Estimated by a model fitted to DFT

* GaN in P63mc, Mn migration by the vacancy mechanism, wurtzite, on Ga's site, paired with a vacancy of Ga, charge -3: ML-r²SCAN migration barrier 2.09 eV
* aluminium nitride (AlN), complex of a Hf dopant on an Al site and an interstitial Cl atom: ML-estimated HSE binding energy (positive if they attract) (Hf_Al(+1) + Cl_i(+1) → Hf_Al–Cl_i(+2)) -0.21 eV